Approximate values: calculated results with some random noise added.

With exchange and correlation described by approximate HSE06 hybrid DFT, the metastable (2+/+) double donor level below the conduction band for the Sn_{Ga}-O_{N} associate in wurtzite gallium(III) nitride (P63mc, hexagonal) is 0.99 eV.
In the approximate r2SCAN meta-GGA description of lithium interstitial migration in wurtzite aluminum nitride (singly positive), the upper limit of the migration energy for three-dimensional diffusion is 1.9 eV.
For Fe_Al or Fe_Ga at the Al0.5Ga0.5As/GaAs(001) interface (1.56·10¹⁴ at./cm²), the E(solute at interface) − E(solute in bulk Al0.5Ga0.5As) expected from approximate r2SCAN meta-GGA is 0.0 eV.
[approximate r2SCAN+rVV10 with HSE06 band edges] The conduction band offset (BiBrTe relative to MoTeSe) for BiBrTe on MoTeSe is about -0.46 eV.
The approximate dielectric-dependent hybrid with spin–orbit coupling number for the conduction band offset (β-Al0.75In0.25GaO3 relative to β-Al0.75In0.5Ga0.75O3) of the β-Al0.75In0.5Ga0.75O3/β-Al0.75In0.25GaO3 heterojunction grown on β-Ga2O3(001) is 0.6 eV.
The value we adopt for the approximate r2SCAN meta-GGA solute–vacancy pair binding energy (negative = repulsive) of vanadium migration by the vacancy mechanism in Ag (Fm-3m, fcc, on Ag's site, paired with a vacancy of Ag) is 0.02 eV.
At the approximate HSE06 hybrid DFT level, the highest transition-state energy among solute hops for the carbon–vacancy pair moving on the oxygen sublattice in bixbyite indium(III) oxide (net charge 0) (remark: r2SCAN's barrier changed by -0.36 eV from the smaller supercell to the larger, so it may not be converged in the cell's size) is about 2.00 eV.
Approximate HSE06 hybrid DFT puts the Eb for neutral pair from neutral constituents (positive if bound) for the O_{i}-N_{Si} associate in diamond cubic silicon at about 0.84 eV.
Note that the approximate HSE06 hybrid DFT Eb for neutral pair from neutral constituents (positive if bound) for Al on Sn's site next to Sb on Sn's site in rutile SnO2 (P42/mnm) is about 2.15 eV.
If you need the valence band offset (GaSb relative to GaAs0.3125Sb0.6875) for GaSb/GaAs0.3125Sb0.6875 on GaSb(001), approximate HSE06 with spin–orbit coupling gives 0.0 eV.
For the E(solute at interface) − E(solute in bulk Si0.5Ge0.5) for an interfacial B_Ge or B_Si defect in the Si0.5Ge0.5/Si(110) heterostructure (0.6·10¹⁴ at./cm²) (remark: the alloy is an ordered stand-in), the approximate r2SCAN meta-GGA value is 0.1 eV.
Entry for the In_{Si}-Ge_{Si} associate in silicon-I: approximate r2SCAN meta-GGA ΔE relative to the closest pair (lowest found, q = -1, d = 3.85 Å) = 0.2 eV.
For the Eb for neutral pair from neutral constituents (positive if bound) for the Si_{Hf}-Lu_{Hf} associate in monoclinic hafnia, the approximate HSE06 hybrid DFT value is about 0.36 eV.
In approximate HSE06 hybrid DFT, the Eb for neutral pair from neutral constituents (positive if bound) associated with the V_{Hf}-Ti_{Hf} associate in HfSiO4 (hafnium orthosilicate) (I41/amd, tetragonal) is 0.39 eV.
Note that the approximate HSE06 hybrid DFT Eb for n-type limit, EF = Ec (positive if bound) for the H_{i}-Zn_{Ga} associate in zinc-blende gallium(III) phosphide (F-43m, cubic) is -0.32 eV.
